Source of all values: a machine-learned model estimating the named method's output, not calculations or measurements. Some random noise has been added.

The surrogate r2SCAN prediction for the work of separation (relaxed separated slabs minus the joined interface, per unit area, with the impurity on its preferred side) of the Co(0001)/rock salt-type TiN(110) boundary decorated with P at a dose of 7.9e14 cm^-2 (remark: not checked against measurements) is 1.9 J/m².
The relaxed work of adhesion that surrogate r2SCAN+rVV10 assigns to Ta(110) on rock salt-type NaCl(001) with 11.0 atoms of F per square nanometre between them (remark: this method failed a lab check: a work of adhesion's change between two substrates) is 0.4 J/m2.
Modelling rock salt-type BaO(001) coated with Na(110), with Mn at 0.80 monolayer coverage at the boundary (remark: this method failed a lab check: a work of adhesion's change between two substrates) with surrogate r2SCAN+rVV10, one finds that the impurity-modified work of separation is 0.84 J/m².
The relaxed separation energy per unit area for the Au(001)/W2B(101) (CuAl2 structure) interface after the addition of 0.85 ML of H (remark: this method has passed no lab check, and failed one on pairs that react), according to surrogate r2SCAN+rVV10, is about 1.86 J/m2.
For the Pt(111)/ZnO(11-20) (wurtzite structure) boundary decorated with Si at a dose of 9.2e14 cm^-2 (remark: not checked against measurements), surrogate r2SCAN gives the separation energy per unit area (after relaxation, impurity kept on the side that minimizes the energy) as about 2.0 J/m².
The relaxed work of separation (cost per unit area of detaching the film, with the impurity on the more favourable face) that surrogate r2SCAN assigns to Sn(100) bonded to TiSi2(001) (C54 structure) with 9.4e14 atoms/cm² of Si in between (remark: not checked against measurements) is 0.6 J/m2.
The work of separation (relaxed separated slabs minus the joined interface, per unit area, with the impurity on its preferred side) obtained with surrogate r2SCAN for Cr(110) deposited over Si at 5.9 atoms per nm² on CaF2(111) (fluorite structure) (remark: not checked against measurements) is 0.3 J/m2.
As for Rh(111)/SiO2(111) (α-cristobalite structure) with H at a dose of 1.3e15 cm^-2 between film and substrate (remark: not checked against measurements), the relaxed work of adhesion with surrogate r2SCAN comes out at 0.2 J/m2.
[surrogate r2SCAN+rVV10] The relaxed work of separation (cost per unit area of detaching the film, with the impurity on the more favourable face) for B-ended CuAl2-type W2B(001) covered first with 4.9e14 atoms/cm² of C and then with Tl(0001) (remark: this method has passed no lab check, and failed one on pairs that react) is about 1.34 J/m2.
Surrogate r2SCAN predicts the relaxed separation energy per unit area for B-ended ZrB2(0001) (aluminium diboride structure) coated with Sb(0001), with 6.7 atoms of N per square nanometre at the boundary (remark: not checked against measurements) to be about 0.1 J/m2.
With exchange and correlation described by surrogate r2SCAN, the relaxed film-substrate work of separation for Cu(001) bonded to ζ-Fe2N-type V2C(111) with N impurities at 9.0e14 cm⁻² in between (remark: not checked against measurements) is 0.87 J/m².
The predicted relaxed separation energy per unit area for the Ru(0001)/CrB-type TaB(111) boundary decorated with Cl at a coverage of 0.40 ML (remark: this method has passed no lab check, and failed one on pairs that react), using surrogate r2SCAN+rVV10, is 0.8 J/m2.
The work of separation after relaxation obtained with surrogate r2SCAN+rVV10 for the Bi(0001)-on-ZrO2(001) (baddeleyite structure) interface carrying O impurities at 9.3e14 cm⁻² (remark: this method failed a lab check: a work of adhesion's change between two substrates) is 0.5 J/m².
For the Co(0001)-on-CaF2(111) (fluorite structure) interface carrying H at 0.29 monolayer coverage (remark: not checked against measurements), we find the surrogate r2SCAN relaxed work of adhesion to be 0.4 J/m2.
Note that the surrogate r2SCAN+rVV10 relaxed separation work for the Au(001)/FeSi-type CoSi(110) boundary decorated with O at a coverage of 0.40 ML (remark: this method has passed no lab check, and failed one on pairs that react) is about 1.12 J/m².
